Compound & Functional & Remark & Formation energy [eV/atom] \\
\hline
amorphous ZTO (Sn:Zn = 82:18) & ML-r2SCAN+rVV10 & a learned potential made the glass & -1.7 \\
amorphous Ni10Ge51Te39 & ML-r2SCAN+rVV10 & a learned potential made the glass & 0.0 \\
amorphous Si:H (52 at.% H, ρ = 2.170 g/cm³) & ML-r2SCAN+rVV10 & a learned potential made the glass & 0.2 \\
amorphous P-Ga (9 at.% Ga, balance P) & ML-r2SCAN+rVV10 & a learned potential made the glass & -0.1 \\
amorphous Si49Al22Mg17Ca12 oxynitride with 18% N & ML-r2SCAN+rVV10 & a learned potential made the glass & -2.7 \\
amorphous indium tungsten aluminum oxide (In₀.₇₃W₀.₂Al₀.₀₇O₁.₈) & ML-r2SCAN+rVV10 & a learned potential made the glass & -2.0 \\
amorphous Ta-P (14 at.% P, balance Ta) & ML-r²SCAN & a learned potential made the glass & -0.1 \\
amorphous Hf50Si47Co3 oxide & ML-r2SCAN+rVV10 & a learned potential made the glass & -3.3 \\